1. tetragonal Sc₂Ge₂O₇ (scandium digermanate) in P4₃2₁2, Sc-on-O antisite defect (Sc(O)), growth conditions giving the lowest defect formation energy: ML-r²SCAN with HSE06 band edges (remark: further charges may be stable) formation energy at the VBM for charge state +1 1.58 eV
2. monoclinic I₃InK in C2/m: ML-r²SCAN+rVV10 ΔEf with SOC -1.02 eV atom⁻¹
3. Mn3MgAl2O6 in Cm: ML-r2SCAN absolute value of the spin polarization at EF 0.6 %
4. monoclinic ClH₂InO₂ in P2₁/m: ML-r²SCAN+rVV10 shifted to the HSE06 gap Δn(λ → ∞) 0.052
5. amorphous In₂O₃-Ga₂O₃-ZnO-ZrO₂ (molar ratio 44.6:20.7:28.1:6.6): ML-r²SCAN+rVV10 (remark: a learned potential made the glass) cation coordination number (mean) 5.16
6. tetragonal Au₂Ru in P4₂/mnm: ML-r2SCAN interband ε2 at 3 eV 14.0
7. orthorhombic KNbO₆SrW in Fdd2: ML-r²SCAN+U m*_DOS (electrons) 1.50 m₀
8. orthorhombic AuBi₃Mg₂ in Pnna: ML-r²SCAN+rVV10 L* (CIELAB colour) 82.2
9. Ni5Cu7 in C2/m: ML-r2SCAN L* (CIELAB colour) 83.4
10. tetragonal Cu₆N₂Ni₄P₂Yb in P4₂/mnm: ML-r2SCAN (remark: probably metallic, and in good metals electrons carry most of the heat) minimum lattice thermal conductivity 1.17 W/(m·K)
11. tetragonal Co₁₅Fe₄Ge in P4/mmm: ML-r2SCAN lowest plasma frequency ωp 4.69 eV
12. rhombohedral Cr₃S₈V in R3̄m: ML-r²SCAN+rVV10 elastic stiffness constant C11 121 GPa
13. hexagonal Bi₂Fr₅LiMgSb₂ in P6₃/mmc: ML-r²SCAN+rVV10 predicted direct gap Eg,dir with spin-orbit coupling included 0.39 eV
14. orthorhombic Ba₃Ni₃Zn in Cmcm: ML-r2SCAN resistivity–mean free path product along the best axis 21.2 ×10⁻¹⁶ Ω m²
15. orthorhombic MoO₈Sr₅ in Pnnm: ML-r2SCAN ΔEf with SOC -2.86 eV atom⁻¹
16. orthorhombic Ag₂Ca₆W in Fmmm: ML-r2SCAN lowest plasmon energy 9.0 eV
17. monoclinic As₇In₅Sr₃ in Cm: ML-r²SCAN+rVV10 vibrational Helmholtz energy A_vib at 50 K 22.7 meV per atom
18. In15CrSe16Te8 in P-6m2: ML-r²SCAN+rVV10 maximum on-site magnetic moment 3.12 μB
19. monoclinic AlAs₄Ba₂ in P2₁/m: ML-r²SCAN+rVV10 elastic stiffness constant C44 20.4 GPa
20. tetragonal Ba₂Hf₄MgMn₃Ti₂ in I4/mmm: ML-r2SCAN interband ε2 at 1.5 eV 22.3
21. tetragonal AsNb₂S₂SeTe in P4mm: ML-r²SCAN+rVV10 elastic stiffness constant C13 24 GPa
22. monoclinic Gd₂H₅N₉O in P2₁/c: ML-r²SCAN+rVV10 shifted to the HSE06 gap static index of refraction (electronic only) 1.88
23. KBa2IO6 in R-3: ML-r²SCANh cell volume per atom 16.1 Å3/atom
24. orthorhombic AgLaMgS₂Se in Cmcm, at 300 kelvin: ML-r²SCAN+rVV10 lattice contribution to the thermal conductivity with 100 nm grains 1.10 W/(m·K)